Machine-learning estimates for materials that may not exist (not calculations):

Calculations on rhombohedral Be₂(BO₃)Br (R3̄c) with ML-r2SCAN yield a formation enthalpy of -2.51 eV atom⁻¹.
With ML-r2SCAN+U, we obtain for rhombohedral Al₂PdFeO₅ (R3m) a predicted energy band gap of 0.06 eV.
With ML-r2SCAN, we obtain for tetragonal Y₂In₃Ga₃Pd₆Pt₆ (P4̄m2) an elastic shear modulus of 43.8 GPa.
With ML-r2SCAN, we obtain for the Sn₃Re–a-Al₂O₃ interface, with 4.5 O/nm² at the interface (remark: a learned potential made the glass) an unrelaxed work of separation of 1.67 J m⁻².